Machine-learning estimates for real and hypothetical materials:

| formula | symmetry | system | functional | remark | result |
|---|---|---|---|---|---|
| orthorhombic tungsten dioxydifluoride | Cmcm | - | ML-r2SCAN+rVV10 | - | effective mass of electrons 0.85 m0 |
| rhombohedral ScHfCoPtSb₂ | R3m | - | ML-r2SCAN+rVV10 | - | ΔHf -1.01 eV/atom |
| rhombohedral Li₂BaS₂ | R3̄m | - | ML-r2SCAN+rVV10 | - | effective mass of electrons 0.60 m0 |
| triclinic BaCa₂Sc₃Te₉Au₃ | P1 | - | ML-r2SCAN | - | B0 40.1 GPa |
| monoclinic Hf₁₀Ta₂Be₄CdSi₈Te₄ | C2/m | - | ML-r2SCAN+rVV10 | - | estimated Eg 0.00 eV |
| tetragonal aluminum orthoarsenate | I4₁md | (100) surface plane, from the bulk band edges | ML-HSE06 | - | IP 9.21 eV |
| amorphous SiO₂/HfO₂ with a mixed-oxide dipole layer (75% Ca, 25% Rb) | - | - | ML-r2SCAN | a learned potential made the glass; this method failed a lab check; the HfO2 is largely crystalline | threshold voltage shift -1.215 V |
| CaGe(BO3)2 | P3 | - | ML-HSE06 | - | ΔHf -2.46 eV/atom |
| triclinic BaCa₂Be₂Zn₄P₄N₂ | P1̄ | - | ML-HSE06 | - | ion-clamped dielectric constant 8.02 |
| Cd5Ta4O15 | P2/m | - | ML-r2SCAN | - | B0 172 GPa |
| hexagonal Ti₄SnSiN₂ | P6̄m2 | - | ML-r2SCAN | - | ΔHf -1.23 eV/atom |
| orthorhombic silicon(IV) selenide | Ibam | arsenic incorporated on the silicon sublattice (As_Si) | ML-HSE06 | further charges may be stable | charge-state transition level (0/1-) referenced to the VBM 1.51 eV |
| orthorhombic La₂Zn₃Al | Fmmm | - | ML-r2SCAN | - | G 29.4 GPa |
| orthorhombic magnesium titanium trioxide | Pnma | (001) surface plane, from the bulk band edges | ML-r2SCAN | - | IP 6.82 eV |
| triclinic SiAg₄SnGe₂S₈ | P1̄ | temperature: 300 | ML-r2SCAN | - | isotopically pure average lattice thermal conductivity at 300 K (r2SCAN, BTE) 0.45 W/m-K |
| orthorhombic AlGaN₂(010) [wurtzite (10-10)] contacted by orthorhombic NiGe(001) | - | - | ML-r2SCAN+rVV10 with HSE06 band edges | this method failed a lab check | barrier height ΦBn 2.06 eV |